Estimated by a model fitted to DFT

| crystal | symmetry | case | theory | result |
|---|---|---|---|---|
| α-quartz SiO2 | - | F_O-O_i complex | estimated HSE06 | pair binding energy (neutral pair from neutral constituents, positive = bound) 4.67 eV |
| wurtzite ZnO | P63mc | Ga_Zn-K_i complex | ML-predicted HSE06 | pair binding energy (Ga_Zn^+1 + K_i^+1 -> (Ga_Zn–K_i)^+2, positive = bound) -0.5 eV |
| diamond cubic Si | Fd-3m | interstitial Ni next to interstitial Si | surrogate HSE06 | pair binding energy (neutral pair from neutral constituents, positive = bound) 0.79 eV |
| β-Ga2O3 | C2/m | As_Ga-V_Ga complex | ML-HSE06 | pair binding energy (Fermi level at the host's own trapped hole's level, positive = bound) -0.81 eV |